| Compound | Space group | Case | Functional | κ_lat without phonon-isotope scattering [W m⁻¹ K⁻¹] |
|---|---|---|---|---|
| Sr6MgZr(BO3)6 | #148 | at 300 K | ML-r²SCAN | 1.81 |